Estimates, from a fitted model

ML-estimated heat of formation [eV/atom]:
Ga2Ni is -0.34
K2TiBr6 is -1.7
ZrSc is -0.12
CaCe2Cu6Mo4O22 is -2.0
NdIO is -3.0
Mo0.82Pt1.18 is -0.29
YPd is -0.9
Nd2SSe2 is -2.3
Yb3CoH5O5 is -1.9
YSb3Pd is -0.73
BaTa2O6 is -3.2
P3W2 is -0.45
Pd3Sb2Se2 is -0.45
FeF5 is -1.7
Nb6S11 is -1.2
VSiSe4 is -0.62
Ca3Y3N10 is -1.0
RbAgSe (P4/nmm) is -0.78
La2Tm3O3F9 is -4.3
Zr0.9Hf0.1Mn2 is -0.23
KLi2B6ClO10 is -2.6
FePPt5 (P4/mmm) is -0.33
Cs4Na3Mg3Te2Cl21 is -1.7
TiCo2CuPd is -0.31